Calculated results with some random noise added

{"compound": "baddeleyite (ZrO2)", "system": "nearest-neighbor pair of Ta substituting for Zr and La substituting for Zr", "method": "approximate HSE06", "remark": "the host may rearrange around La_Zr–Ta_Zr(+2)", "ε(+2/+1) referenced to the valence band edge [eV]": 0.26}
{"compound": "TiO2", "system": "In(i) carrying total charge +3, anatase", "method": "approximate HSE06", "diffusion barrier (in all three dimensions) [eV]": 0.87}
{"compound": "bixbyite In2O3", "space_group": "Ia-3", "system": "nearest-neighbor pair of Mo at an In site and a Ge atom occupying an In site", "method": "approximate HSE06", "location of ε(+4/+3) above the valence band edge [eV]": 1.56}
{"compound": "β-Ga2O3", "system": "first-neighbour pair formed by an extra Ga atom between lattice sites and a single Be atom replacing Ga", "method": "approximate HSE06", "remark": "Be_Ga–Ga_i(+2) has rearranged away from the named sites", "binding energy (positive if they attract) (Be_Ga(-1) + Ga_i(+3) → Be_Ga–Ga_i(+2)) [eV]": 3.29}
{"compound": "4H-SiC", "space_group": "P63mc", "system": "1NN complex of interstitial F with Cl substituting for C", "method": "approximate HSE06", "E_C − ε(+1/0) [eV]": 0.32}
{"compound": "diamond (C)", "system": "Al on the C sublattice as a nearest neighbour of B substituting for C", "method": "approximate HSE06", "energy of the +1/0 transition above the valence band top [eV]": 0.12}
{"compound": "zinc-blende CdTe", "system": "Na on Cd's site next to Na on Cd's site", "method": "approximate HSE06", "remark": "a lower state of Na_Cd–Na_Cd(0) may be missing", "binding energy for all-neutral constituents [eV]": 0.98}
{"compound": "wurtzite GaN", "space_group": "P63mc", "system": "substitutional Fe on the Ga site immediately neighbouring Ca occupying one Ga site", "method": "approximate HSE06", "E_B (neutral) [eV]": -0.2}